Formula; Symmetry; Theory; Long-wavelength index of refraction
NaPbI2N; Cmcm; ML-r2SCAN shifted to the HSE06 gap + SOC; 2.5